formula & symmetry & case & theory & remark & result \\
\hline
orthorhombic GeSO5 & Pnma, No. 62 & - & ML-r2SCAN+rVV10 & - & estimated band gap 3.30 eV \\
tetragonal SrHgTe2 & P4/mmm, No. 123 & - & ML-r2SCAN+rVV10 & - & G 18.2 GPa \\
Re in W at 900 K & - & - & ML-r2SCAN meta-GGA & - & ΔG_seg (bulk → GB) -0.53 eV \\
CaCr2Ga2 & I4/mmm & (103) surface & ML-r2SCAN meta-GGA & - & WF 3.75 eV \\
CrF5 & C2/c & - & ML-HSE06 hybrid DFT & - & estimated band gap 2.75 eV \\
monolayer Bi2Se3 on Pb(110) & - & - & ML-r2SCAN+rVV10 with HSE06 band edges & this method failed a lab check & barrier height ΦBn -0.84 eV \\
LaYN14 & Imma & - & ML-r2SCAN meta-GGA & - & effective mass of holes 4.2 m0 \\
tetragonal Ni9InGa2 & P4/mmm, No. 123 & - & ML-r2SCAN meta-GGA & - & estimated band gap 0.00 eV \\